ZnNiPdF6 in P-31c
functional: ML-r²SCAN+U
hole effective mass in the ab plane: 6.2 m_0

MgF2 in P42/nmc
functional: ML-DFT-r2SCAN
hole effective mass in the ab plane: 5.4 m_0

trigonal Ca3LaPu2As24H33 in P3
functional: ML-DFT-r2SCAN
hole effective mass in the ab plane: 13.5 m_0

rhombohedral Hf7Sn9Ge3S4O32 in R-3
functional: ML-DFT-r2SCAN
hole effective mass in the ab plane: 2.80 m_0

trigonal GaGeAsSe in P3m1
functional: ML-r²SCAN+rVV10
hole effective mass in the ab plane: 1.25 m_0

rhombohedral Y2Fe2Co3Ge3F28 in R-3
functional: ML-r²SCAN+U
hole effective mass in the ab plane: 48 m_0

rhombohedral Cs4K2Ga3H15 in R-3m
functional: ML-DFT-r2SCAN
hole effective mass in the ab plane: 3.9 m_0

ZnGaPS in P3m1
functional: ML-r²SCAN+rVV10
hole effective mass in the ab plane: 0.43 m_0

trigonal RbLaGdSc3Se2O14 in P-3
functional: ML-DFT-r2SCAN
hole effective mass in the ab plane: 5.7 m_0

trigonal CsY(SeO4)2 in P-3
functional: ML-DFT-r2SCAN
hole effective mass in the ab plane: 10.4 m_0

tetragonal Al2MgSe4 in I4/m
functional: ML-r²SCAN+rVV10
hole effective mass in the ab plane: 1.67 m_0

trigonal BaMnFe4S8 in P3
functional: ML-r²SCAN+rVV10
hole effective mass in the ab plane: 3.03 m_0

rhombohedral BaCa2V2O8 in R-3m
functional: ML-DFT-r2SCAN
hole effective mass in the ab plane: 2.80 m_0

hexagonal FeAlRh2O6 in P-6m2
functional: ML-r²SCAN+U
hole effective mass in the ab plane: 1.99 m_0

LiVO3 in R3m
functional: ML-DFT-r2SCAN
hole effective mass in the ab plane: 2.14 m_0

rhombohedral BePtO3 in R3
functional: ML-DFT-r2SCAN
hole effective mass in the ab plane: 3.3 m_0

rhombohedral FrCs3K4I6Cl2 in R3
functional: ML-r²SCAN+rVV10
hole effective mass in the ab plane: 4.8 m_0

Sb2TeSe2 in P-3m1
functional: ML-r²SCAN+rVV10
hole effective mass in the ab plane: 0.255 m_0

Ba4SrCa2F14 in I4/mcm
functional: ML-DFT-r2SCAN
hole effective mass in the ab plane: 7.3 m_0

tetragonal CaAl2Ag2Te3S2 in I-4m2
functional: ML-DFT-r2SCAN
hole effective mass in the ab plane: 0.56 m_0

MgInGaO4 in I-4
functional: ML-DFT-r2SCAN
hole effective mass in the ab plane: 3.9 m_0

rhombohedral Al2Hg5As2Se2S3 in R3m
functional: ML-DFT-r2SCAN
hole effective mass in the ab plane: 0.48 m_0

tetragonal TiMgO4 in I41md
functional: ML-r²SCAN+U
hole effective mass in the ab plane: 1.98 m_0

trigonal TlHgIrF6 in P312
functional: ML-r²SCAN+rVV10
hole effective mass in the ab plane: 8.9 m_0

TlPuSe4 in P4/nbm
functional: ML-r²SCAN+rVV10
hole effective mass in the ab plane: 2.30 m_0

trigonal ReIrCl6 in P-31m
functional: ML-r²SCAN+U+rVV10
hole effective mass in the ab plane: 7.5 m_0

tetragonal In2TaI5Cl in I4mm
functional: ML-r²SCAN+rVV10
hole effective mass in the ab plane: 2.64 m_0

tetragonal Sr3Nb4Zn2Cd3O18 in P4/nmm
functional: ML-DFT-r2SCAN
hole effective mass in the ab plane: 1.19 m_0

Cs10Te3Br4 in I4/mmm
functional: ML-r²SCAN+rVV10
hole effective mass in the ab plane: 1.87 m_0

rhombohedral ScCoO3 in R-3c
functional: ML-DFT-r2SCAN
hole effective mass in the ab plane: 4.6 m_0

trigonal Ra3PuRe2N8 in P-3m1
functional: ML-DFT-r2SCAN
hole effective mass in the ab plane: 3.13 m_0

tetragonal Gd4Si2O7S3 in I41/amd
functional: ML-DFT-r2SCAN
hole effective mass in the ab plane: 3.2 m_0